fcc elemental chromium, dilute-limit W incorporation
functional: ML-DFT (r2SCAN)
enthalpy of dissolution of the solute from its elemental form: 0.72 eV

interface between TiSb and ZnO(10-10)
functional: ML-r2SCAN with HSE06 band edges
remark: this method failed a lab check
electron barrier height: -0.42 eV

Cu2Ga2Ti7O9(001) surface [C2/m]
functional: ML-DFT (r2SCAN)
electron work function: 4.46 eV

Mo3Sr4S7 [Fm-3m], v_S (q = 0) center, S-rich chemical potentials
functional: ML-DFT (r2SCAN)
formation energy: 4.16 eV

MnTlAs3S6 [P31c]
functional: ML-r2SCAN+D4
κL (avg., isotopically pure, 300 K, r2SCAN-BTE): 0.69 W m⁻¹ K⁻¹

Zr3VC2 [P-3m1]
functional: ML-DFT (r2SCAN)
K0: 140 GPa

interface between V and SiGe(110)
functional: ML-DFT (r2SCAN)
interfacial energy γ: 0.22 J m⁻²

rhombohedral B(11-20) grown on cubic GaN(110)
functional: ML-r2SCAN+rVV10 with HSE06 band edges
Ev(film) - Ev(substrate): 2.64 eV

Sn [I41/amd], dilute P solute
functional: ML-DFT (r2SCAN)
enthalpy of dissolution of the solute from its elemental form: 0.60 eV

LaRh2Si2 [I4/mmm], (211) surface
functional: ML-DFT (r2SCAN)
electron work function: 3.61 eV

P-3m1 Co2AlSi2(11-20) on Cmc21 Ge2ON2(100)
functional: ML-r2SCAN+rVV10 with HSE06 band edges
remark: this method failed a lab check
electron barrier height: 1.82 eV

trigonal Te(10-10) with a sillenite Bi12SiO20(110) overlayer
functional: ML-r2SCAN+rVV10
remark: this method failed a lab check
work of interfacial separation: 0.32 J m⁻²